Estimates, from a fitted model

# ML-estimated volume per atom V₀ [Å³]
K2 O8 P2 Th1: 14.36
Ba4NpNb2O12: 15.23
NaUH2Se2O9: 13.71
Cr3 K2 O23 U2: 17.47
CaUSe2O8: 14.55
Ce2 Ni2 U1: 22.4
O8 Rb2 Th1 V2: 17.31
As2 Li4 O13 Si2 Th1: 11.50
Yb0.75U0.25: 36.0
Th2Ru6B5: 13.28
F1 Np1 O12 Pd1 V5: 11.51
ThGa3: 20.8
Ca1 Co3 Pu4: 21.0
Mn1 U1: 17.08
Ca2 Cu2 S5 U1: 20.6
Cl8 O6 Pu1 Rb5 (space group P21, No. 4): 26.2
CsUF5: 18.91
Ga4 U1: 19.24
NpPb2 (space group I4/mmm): 28.0
Au2 Cd5 Ce1 Rh1 U1: 21.5
H8 Te8 U1: 22.9
Br1 O5 Pu1 W1: 18.04
Cl1 H5 N6 Pa2 Pb1 S1 (space group P21/c, No. 14): 13.50
Ba0.5Sr0.5Si0.79Th0.21O3: 14.72
UB2Rh1.5Ir1.5 (space group P6/mmm, No. 191): 13.13
Fe1 Hg1 N4 Se4 Th4: 20.2
Bi3 Cl1 Pu5: 28.4
B12 Cs2 F6 O23 U2: 13.54
Rb5ThTa3S12: 29.0
PaH8C2N4O4F: 10.04
Cl12 H2 O1 Pa3: 25.0
I1 Ni4 Th1 (space group P6/mmm, No. 191): 17.45